Crystal	Space group	System	Method	Formation energy of a close antisite pair [eV]
Ag₃Al₈ScV	P3m1	one vanadium and one aluminum atom with their lattice sites swapped, charge: 0	ML-DFT (r2SCAN)	0.84
Al₂S₄Zn	P4̄2m	one aluminum and one zinc atom with their lattice sites swapped, charge: 0	ML-r2SCAN+rVV10	0.41
Cr₂Fe₃Mg₂O₁₂	P1̄	one iron and one chromium atom with their lattice sites swapped, charge: 0	ML-r2SCAN+U	0.97
Al₄Ge₂RhY	Pm	one aluminum and one germanium atom with their lattice sites swapped, charge: 0	ML-DFT (r2SCAN)	0.81